Rough figures, taken from calculations and perturbed at random.

For P63/mmc InGaO3(10-10) on P-3m1 AgScSe2(10-10), the conduction band discontinuity ΔEc (positive if higher in InGaO₃) at the approximate r2SCAN+rVV10 with HSE06 band edges level of theory is -0.70 eV.
We report the approximate r2SCAN+rVV10 with HSE06 band edges conduction band discontinuity ΔEc (positive if higher in NdScO₃) for Pnma NdScO3(101) on P4/nmm BaZrN2(001) (remark: 4f levels left out) as about 2.2 eV.
For rhombohedral LiTaO₃(112̄0) with a bixbyite Gd₂O₃(110) overlayer (remark: 4f levels left out), the conduction band discontinuity ΔEc (positive if higher in Gd₂O₃) expected from approximate r2SCAN+rVV10 with HSE06 band edges is about 0.61 eV.
What does approximate r2SCAN+rVV10 with HSE06 band edges give for the conduction band discontinuity ΔEc (positive if higher in NdAlO₃) of R-3c NdAlO3(0001) on P42/mnm MgF2(101) (remark: 4f levels left out)? about -1.4 eV.
When cubic PbTiO₃(100) with a tetragonal ZnSnP₂(100) overlayer is treated with approximate r2SCAN+rVV10 with HSE06 band edges, the conduction band discontinuity ΔEc (positive if higher in ZnSnP₂) is -1.69 eV.
Turning to orthorhombic Rb₂S₅(001) with a cubic BP(110) overlayer, the approximate r2SCAN+rVV10 with HSE06 band edges conduction band discontinuity ΔEc (positive if higher in BP) amounts to about -0.72 eV.
This section concerns cubic YN(100) with a monoclinic HfO₂(101̄) overlayer, whose conduction band discontinuity ΔEc (positive if higher in HfO₂) in approximate r2SCAN+rVV10 with HSE06 band edges is about 2.3 eV.
Estimated conduction band discontinuity ΔEc (positive if higher in CuSbS₂) for Pnma CuSbS2(100) on I4/mmm Na2HgO2(001) (approximate r2SCAN+rVV10 with HSE06 band edges): -0.1 eV.
The table lists the approximate r2SCAN+rVV10 with HSE06 band edges conduction band discontinuity ΔEc (positive if higher in ZrO₂) for P42/nmc ZrO2(101) on Cmcm CaSO4(100) as about -2.7 eV.
With exchange and correlation described by approximate r2SCAN+rVV10 with HSE06 band edges, the conduction band discontinuity ΔEc (positive if higher in ZnPtF₆) for α-B₆O(0001) with a rhombohedral ZnPtF₆(011̄2) overlayer is 1.9 eV.
The approximate r2SCAN+rVV10 with HSE06 band edges result for the conduction band discontinuity ΔEc (positive if higher in Sr₃SiO₅) of hexagonal WS₂(0001) with a tetragonal Sr₃SiO₅(110) overlayer is 4.44 eV.
For F-43m ScPtSb(110) on P6222 CrSi2(10-10), the conduction band discontinuity ΔEc (positive if higher in ScPtSb) at the approximate r2SCAN+rVV10 with HSE06 band edges level of theory is about -0.48 eV.
